# Properties predicted by machine learning for real and hypothetical materials (not simulated directly)

We ran ML-r²SCAN on Sr2Pd6InSn (C2/m) and found that its lightness (L*) is 78.3.
We ran ML-r²SCAN on Ca2Al2NiAg3Pt (Pmma) and found that its lightness (L*) is 83.0.
When NbCo6Au (P4/mmm) is calculated with ML-r²SCAN, the lightness (L*) is 83.2.
When LuMn6InCoSn10 (P4mm) is calculated with ML-r²SCAN, the lightness (L*) is 81.6.
When PtAu2Sn4 (P63/m) is calculated with ML-r²SCAN, the lightness (L*) is 85.8.
When Zr3Mn (Cmcm) is calculated with ML-r²SCAN, the lightness (L*) is 80.4.
When Nb5Ir (Cmmm) is calculated with ML-r²SCAN, the lightness (L*) is 84.8.
We ran ML-r²SCAN on CaRuAl (P4/nmm) and found that its lightness (L*) is 74.3.
When Sc6Cr3GaC2Se5 (Amm2) is calculated with ML-r²SCAN, the lightness (L*) is 69.1.
When Zr30In4BCBi18 (Pmc21) is calculated with ML-r²SCAN, the lightness (L*) is 75.5.
When LaAlGe2 (Immm) is calculated with ML-r²SCAN, the lightness (L*) is 77.8.
We ran ML-r²SCAN on Ag6PtIn (P4/mmm) and found that its lightness (L*) is 88.0.
We ran ML-r²SCAN on RhPt3Si4 (Pm) and found that its lightness (L*) is 71.6.
We ran ML-r²SCAN on In4Ru3 (I4/mmm) and found that its lightness (L*) is 74.7.
When PdGa2In8 (C2/m) is calculated with ML-r²SCAN, the lightness (L*) is 93.5.
When MgNi3Pt (C2/c) is calculated with ML-r²SCAN, the lightness (L*) is 83.6.